# Properties predicted by machine learning

Task: estimate the ML-r2SCAN meta-GGA result for orthorhombic FrOGeN in Ima2.
Answer: formation energy -1.0 eV/atom

Task: estimate the ML-r2SCAN+rVV10 result for the rhombohedral ordered Cs0.5Rb0.5CdCl3 (01-12) surface in R32.
Answer: surface energy 0.3 J/m2

Q: What does ML-r2SCAN meta-GGA give for La2PtCu3Sn4 in P-4m2?
A: The shear modulus is 32 GPa.

Q: What does ML-PBE0 give for rhombohedral Pr7LaRb8O16 in R3?
A: The static dielectric constant is 20.

Task: estimate the ML-r2SCAN+U result for orthorhombic NiMgCuF6 in Imma.
Answer: formation energy -2.6 eV/atom

Task: estimate the ML-r2SCAN meta-GGA result for monoclinic Cu2AgTeO6 in C2/c.
Answer: electronic permittivity by r2SCAN 7.7

Task: estimate the ML-G0W0 with spin-orbit coupling result for monoclinic Sb2SiSe5 in P2_1/c.
Answer: estimated band gap 2.1 eV

Task: estimate the ML-r2SCAN+rVV10 result for Mo8Pd8S5O35 in P2/c.
Answer: estimated band gap 0.8 eV

Q: What does ML-r2SCAN meta-GGA give for monoclinic In4RaS7 in Cm (temperature: 300)?
A: The mean lattice thermal conductivity with one isotope of each element at 300 K by the Boltzmann equation in r2SCAN is 0.6 W/(m K).

Q: What does ML-r2SCAN+rVV10 give for Fm-3m YP(100) on a F-43m GaN(110) substrate (remark: this method failed a lab check)?
A: The work of separation is 1.2 J/m².

Task: estimate the ML model of a learned potential result for non-crystalline germanium-silicon-antimony-sulfur (16 at.% Ge, 13 at.% Si, 34 at.% Sb and 37 at.% S).
Answer: density 3.9 g/cm³

Q: What does ML-r2SCAN+rVV10 give for single-layer MoTe2 in contact with 1T-TaSe2?
A: The unrelaxed work of separation is 0.3 J/m².

Q: What does ML-r2SCAN meta-GGA give for rhombohedral Mn4Mg3 in R-3m?
A: The formation energy is 0.1 eV/atom.

Q: What does ML-DD-r2SCANH with spin-orbit coupling give for LuIn(LaO3)2 in R-3?
A: The estimated band gap is 6.5 eV.

Q: What does an ML model of a learned potential give for non-crystalline germanium-silicon-antimony-tellurium-sulfur (6 at.% Ge, 6 at.% Si, 9 at.% Sb, 31 at.% Te and 48 at.% S)?
A: The density is 3.8 g/cm³.

Task: estimate the ML-r2SCAN meta-GGA result for non-crystalline Si31.6Zr5.1O43N20.3 (remark: a learned potential made the glass).
Answer: static dielectric constant 6.9